Estimates for ideal, clean interfaces

HoS(100)/WN(10-12) junction / ML-estimated r²SCAN+rVV10 / work of separation W_sep: 2.59 J/m²
ZrSi2(001)/SrO(100) junction / ML-estimated r²SCAN+rVV10 (remark: this method failed a lab check: work of separation) / work of separation W_sep: 1.23 J/m²
Cu3Al(100)/BaBr2(101) junction / ML-estimated r²SCAN+rVV10 (remark: this method failed a lab check: work of separation) / work of separation W_sep: 0.36 J/m²
ScPd3(100)/NbP(103) junction / ML-estimated r²SCAN+rVV10 / work of separation W_sep: 3.1 J/m²
hexagonal Co(10-11)/NbSi2(10-10) junction / ML-estimated r²SCAN+rVV10 / work of separation W_sep: 4.09 J/m²
Ir3Ge7(110)/CaCl2(010) junction / ML-estimated r²SCAN+rVV10 (remark: this method failed a lab check: work of separation) / work of separation W_sep: 0.75 J/m²
tetragonal MoO2(101)/β-MoTe2(001) junction / ML-estimated r²SCAN+rVV10 / work of separation W_sep: 0.65 J/m²
BaHI(001)/InSb(100) junction / ML-estimated r²SCAN+rVV10 / work of separation W_sep: 0.39 J/m²
Pm-3m YZn(100) on P-3m1 La2O2S(01-11) / ML-estimated r²SCAN+rVV10 (remark: this method failed a lab check: work of separation) / work of separation W_sep: 1.27 J/m²
InN(10-10)/CaH2(001) junction / ML-estimated r²SCAN+rVV10 / work of separation W_sep: 1.81 J/m²
Rh(001)/TaB(111) interface / ML-estimated r²SCAN+rVV10 (remark: this method has passed no lab check, and failed one on pairs that react) / work of separation W_sep: 5.81 J/m²
Rb2PtS2(013)/AlP(110) junction / ML-estimated r²SCAN+rVV10 / work of separation W_sep: 0.67 J/m²
Pbcn Mo2C(010) on I4/mmm Ca4As2O(101) / ML-estimated r²SCAN+rVV10 (remark: this method failed a lab check: work of separation) / work of separation W_sep: 1.91 J/m²
Fm-3m Pd(111) on Fd-3m MgCu2(111) / ML-estimated r²SCAN+rVV10 / work of separation W_sep: 4.14 J/m²
Ti8Se3(001)/CuInS2(110) junction / ML-estimated r²SCAN+rVV10 (remark: this method failed a lab check: work of separation) / work of separation W_sep: 2.3 J/m²
Cu(100)/Y2BiO2(001) junction / ML-estimated r²SCAN+rVV10 / work of separation W_sep: 2.62 J/m²